Estimated by a model fitted to DFT

According to ML-predicted r²SCAN+rVV10, Pnnm CuSe2(001) on P6/mmm CoSn(20-21) has an interfacial work of separation of 2.03 J m-2.

According to ML-predicted r²SCAN+rVV10, platinum(111) in contact with rhombohedral MoB2-structured molybdenum diboride (10−14) (remark: this method has passed no lab check, and failed one on pairs that react) has an interfacial work of separation of 4.01 J m-2.

At the ML-predicted r²SCAN+rVV10 level, P42/mnm SnO2(100) on C2/c ZrMo2O8(20-1) shows an interfacial work of separation of 0.82 J m-2.

At the ML-predicted r²SCAN+rVV10 level, the cubic cobalt(110)/orthorhombic rhodium(III) oxide (001) interface (remark: this method failed a lab check: work of separation) shows an interfacial work of separation of 3.47 J m-2.

According to ML-predicted r²SCAN+rVV10, the monoclinic tantalum triselenide (001)/monoclinic Nb2Se3(10-1) interface has an interfacial work of separation of 0.64 J m-2.

According to ML-predicted r²SCAN+rVV10, P63/mmc MnAs(10-10) on P-421c Pd4Se(001) has an interfacial work of separation of 2.54 J m-2.

According to ML-predicted r²SCAN+rVV10, the rhombohedral nickel(II) sulfide (11-20)/hexagonal tantalum diboride (0001) interface has an interfacial work of separation of 3.86 J m-2.

At the ML-predicted r²SCAN+rVV10 level, Fm-3m LaMg3(110) on P-43m Cu3NbS4(100) (remark: this method failed a lab check: work of separation) shows an interfacial work of separation of 1.31 J m-2.

According to ML-predicted r²SCAN+rVV10, the cubic osmium monosilicide (100)/tetragonal Ag2BaGeS4(001) interface has an interfacial work of separation of 1.72 J m-2.

At the ML-predicted r²SCAN+rVV10 level, the tetragonal Hf3Ge(110)/hexagonal tungsten disulfide (0001) interface (remark: this method failed a lab check: work of separation) shows an interfacial work of separation of 2.32 J m-2.

At the ML-predicted r²SCAN+rVV10 level, P-6m2 LiPd(10-10) on Cmcm YGe3(010) shows an interfacial work of separation of 3.11 J m-2.

According to ML-predicted r²SCAN+rVV10, the hexagonal chromium disilicide (10-10)/cubic potassium chloride (100) interface has an interfacial work of separation of 0.75 J m-2.

According to ML-predicted r²SCAN+rVV10, P6/mmm LaZn5(10-10) on P4/nmm CaHCl(001) (remark: this method failed a lab check: work of separation) has an interfacial work of separation of 0.35 J m-2.

At the ML-predicted r²SCAN+rVV10 level, the cubic Co2MnAl(111)/cubic palladium(111) interface shows an interfacial work of separation of 4.65 J m-2.

At the ML-predicted r²SCAN+rVV10 level, the cubic aluminum(100)/tungsten(111) (Im-3m) interface shows an interfacial work of separation of 4.42 J m-2.

At the ML-predicted r²SCAN+rVV10 level, the orthorhombic platinum digermanide (110)/rhombohedral RbSmS2(10-14) interface (remark: this method failed a lab check: work of separation) shows an interfacial work of separation of 0.75 J m-2.